{"formula": "Au(001) on LiF(110) (rock salt structure)", "xc": "ML-r²SCAN+rVV10 with HSE06 band edges", "electron injection barrier [eV]": 6.49}
{"formula": "Pd(111) on BaO-ended BaZrO3(001) (cubic perovskite structure)", "xc": "ML-r²SCAN+rVV10 with HSE06 band edges", "electron injection barrier [eV]": 2.49}
{"formula": "Ni5V3Sb5", "sg": "C2", "case": "neutral v_V, V-rich", "xc": "ML-DFT (r2SCAN)", "formation enthalpy [eV]": 1.83}
{"formula": "YRuSn2", "sg": "Cmcm", "xc": "ML-DFT (r2SCAN)", "ωp [eV]": 3.49}